Machine-learning estimates, not calculations

Q: What does estimated HSE06 give for a vacancy of Ga next to interstitial Mn in β-Ga2O3 (C2/m)?
A: The complex binding energy (positive = bound) for V_Ga[0] + Mn_i[+2] ⇌ (V_Ga–Mn_i)[+2] is 4.06 eV.

Q: What does ML-estimated HSE06 give for the (V_Si–Cl_Si) defect complex in 4H-carborundum?
A: The complex binding energy (positive = bound) for neutral defects is 3.28 eV.